Values estimated by a neural network for known or invented materials:

We ran ML-HSE06 on Ba2(O2)3 (No. 12) and found that its predicted electronic band gap is 2.99 eV. When the InxAl1−xAs (x = 0.625)–In0.25Al0.625Ga0.125As heterointerface, coherently strained to (001)-oriented GaAs is calculated with ML-HSE06 + SOC (remark: this method failed a lab check), the VBO (In0.625Al0.375As relative to In0.25Al0.625Ga0.125As) is 0.26 eV. We ran ML-HSE06 on Zr2TaPt (No. 123) and found that its predicted electronic band gap is 0.00 eV. We ran ML-PBEsol on Ti4MoAs4 (No. 87) and found that its incompressibility is 128 GPa. We ran ML-r2SCAN on NaSrSc9O15 (No. 161) and found that its electron effective mass is 1.98 m_e. When the (100) surface of SrMnCu3Bi2P (Imm2) is calculated with ML-r2SCAN+rVV10, the γ_surf is 0.83 J/m2. We ran ML-r2SCAN on largely disordered LaPt on amorphous Al2O3 (remark: a learned potential made the glass; this method failed a lab check) and found that its effective work function is 3.32 eV. When NbRh deposited on 3C-SiC(001) is calculated with ML-r2SCAN with HSE06 band edges (remark: this method failed a lab check), the electron Schottky barrier is 0.64 eV. We ran ML-r2SCAN+U on the BeSnF4 (110) surface (No. 2) (from the bulk band edges) and found that its ionization potential (IP) is 6.96 eV. When P on Se's site in Cd5Se4S (I-4m2) is calculated with ML-r2SCAN+rVV10 with HSE06 band edges (remark: further charges may be stable), the E(+/0) - E_VBM is 0.18 eV. We ran ML-r2SCAN, quasi-harmonic to first order on Y2Al (No. 194) and found that its mean linear thermal expansion coefficient at 300 K from r2SCAN is 10.8 10⁻⁶/K. When B2O3(01−11) covered by Au(001) is calculated with ML-r2SCAN+rVV10 with HSE06 band edges, the electron Schottky barrier is 3.67 eV. We ran ML-r2SCAN with HSE06's shift on amorphous 92SiO2-8WO3 (mol%) (remark: a learned potential made the glass; this method failed a lab check) and found that its predicted Tauc gap is 5.44 eV. We ran ML-r2SCAN on YLu3In8Ga12O36 (No. 2) and found that its electron effective mass is 0.29 m_e. We ran ML-r2SCAN on the Ca3Y2Sb4 (016) surface (No. 19) and found that its ionization potential (IP) is 3.99 eV. When the Pt3AlP7 (001) surface (No. 11) is calculated with ML-r2SCAN, the γ_surf is 1.21 J/m2.